Predictions of a model fitted to DFT.

ML-r2SCAN run on Y2PdAgC (C2/m, monoclinic) finished: reflectance (dip in reflectance) = 40.7 %